Surrogate-model predictions

Within estimated HSE06, a vacancy left by a missing Si atom with K substituting for Si as its nearest neighbour in β-Si3N4 [P63/m] is found to have a binding energy with the Fermi level at the valence band's top of 4.19 eV. The first-neighbour pair formed by substitutional Re on the Si site and an interstitial Cr atom in quartz (SiO2) [P3221] was studied in estimated HSE06, where its binding energy of the neutral pair equals 1.53 eV. The F_Si-In_Si pair in 4H-SiC was studied in ML-HSE06, where its energy released by the reaction F_Si(+3) + In_Si(-1) → F_Si–In_Si(+2) equals 1.77 eV. Within ML-predicted HSE06, the P_Hf-W_Hf pair in ferroelectric orthorhombic HfO2 is found to have a complex binding energy for total charge +2 of 0.38 eV.